Estimates, from a fitted model

# ML-estimated fundamental band gap [eV]; ML-estimated Debye temperature [K]; ML-estimated thermal conductivity λ [W/mK]; ML-estimated heat of formation [eV/atom]
Ga2Te0.09Se2.91: 2.13 240 1.69 -0.82
Ga3 O8: 4.06 500 5.8 -1.33
Ag2 In1 Lu1 Se4: 1.44 180 0.54 -0.86
Cs2Sn0.9In0.1I5.95: 1.21 98 0.388 -1.07
TlGa7Ag6Ge3S20: 2.68 240 0.59 -0.62
S8 Tb1 V4: 0.27 380 1.97 -1.34
Li1 N12 Sb4 Ta3: 2.03 350 4.24 -0.24
Mg0.95Zn0.05Te: 3.39 200 4.77 -1.05